{"formula": "CaAg5", "sg": "P6/mmm, no. 191", "xc": "ML-DFT-r2SCAN", "remark": "without LO-TO splitting", "highest-frequency Γ mode without LO–TO splitting [1/cm]": 202}
{"formula": "P212121 BaSiO3(001) on Fm-3m KBr(110)", "xc": "ML-r²SCAN+rVV10", "remark": "this method failed a lab check", "work of separation [J/m2]": 0.43}
{"formula": "face-centered cubic silver", "case": "Si at infinite dilution", "xc": "ML-DFT-r2SCAN", "dissolution energy from the elemental solute [eV]": 0.88}
{"formula": "Tl5V5As3S9", "sg": "P-3, no. 147", "xc": "ML-r²SCAN+rVV10", "remark": "without LO-TO splitting", "highest-frequency Γ mode without LO–TO splitting [1/cm]": 423}
{"formula": "cobalt niobate (CoNb2O6)", "sg": "C2/m, no. 12", "case": "(010) surface plane, from the bulk band edges", "xc": "ML-r²SCAN+U", "E_vac − E_VBM [eV]": 6.86}
{"formula": "VIr3 on 6H-SiC(000-1)", "xc": "ML-DFT-r2SCAN", "interface energy [J/m2]": 1.21}
{"formula": "Ca2AsN3", "sg": "Cmc21, no. 36", "xc": "ML-DFT-HSE06", "electronic part of the relative permittivity (εel)": 4.53}
{"formula": "Y9Zr3Re2Rh2", "sg": "Aem2, no. 39", "xc": "ML-DFT-r2SCAN", "predicted band gap [eV]": 0.00}
{"formula": "Mg20Te4Se3S4O9", "sg": "P21, no. 4", "case": "neutral V_S, S-rich", "xc": "ML-r²SCAN+rVV10", "defect formation enthalpy ΔHf [eV]": 5.16}
{"formula": "Pb2SeO5", "sg": "C2/c, no. 15", "xc": "ML-DD-r²SCANH with spin-orbit coupling", "predicted band gap [eV]": 4.56}
{"formula": "Ga(010)/scheelite-type LiYF4(112)", "xc": "ML-r²SCAN+rVV10 with HSE06 band edges", "φBn [eV]": 4.12}
{"formula": "CuKSnSe4", "sg": "I-4", "xc": "ML-r²SCAN, quasi-harmonic to first order", "mean linear thermal expansion coefficient at room temperature from r2SCAN [ppm/K]": 21.8}